Estimates, from a fitted model

# ML-estimated Debye temperature Θ_D [K]; ML-estimated enthalpy of formation [eV/atom]; ML-estimated bulk modulus [gigapascals]; ML-estimated Young modulus [GPa]
ScGePt2: 252 -1.0 172 130
Sr6S23: 255 -1.1 30.4 40
Hf5Cr1.65S1.35: 274 -0.63 142 180
EuGa6Pt12 (space group R-3m): 238 -0.64 189 170
Sc2.1Zr0.9Re2Sn3: 296 -0.56 122 160
Ni0.85V1.96Nb0.04Se4: 272 -0.76 82 100
Zr0.8Ce0.2: 207 -0.05 69 71
Cu0.5Ta0.5: 301 0.01 182 180
Zr6HMo2: 256 -0.20 119 110
InSiAg: 252 0.03 76 80
Ga3AsTe3 (space group Cm): 223 -0.49 41.7 57
BiMgTb: 221 -0.68 53 79
SmCoAs: 300 -1.0 107 130
Au0.15Cu0.03Ir0.12Te0.7 (space group Pm-3m): 184 -0.16 53 68
Lu0.9Mn0.1Fe4Al8 (space group I4/mmm): 497 -0.37 126 200
CaIn4Na: 202 -0.33 35.8 44
TmGa3B4O12: 595 -2.7 177 200
Fe0.8Co0.2 (space group Im-3m): 453 -0.04 161 210
GdNi2P2C: 398 -0.75 142 180
Yb4RhMg (space group F-43m): 158 -0.36 43.7 46
Ce3Zn: 148 -0.19 27.3 41
K7Ni4F15: 396 -2.7 53 72
Sr2GeP2: 317 -1.0 52 78
Zr2Fe17: 412 -0.09 142 190
LaIrAl4Sn2: 317 -0.63 94 120
Zr4NbC4Li: 569 -0.9 169 280
FeRe6SbAs14: 369 -0.17 154 220
CaCr2As2: 274 -0.60 66 78
BaAg2Te2: 148 -0.9 39.2 37
MgSr2P2: 324 -1.2 47.4 73
V0.12Nb0.88: 270 -0.03 166 90
Mn0.2Ta0.8 (space group Im-3m): 284 -0.06 210 210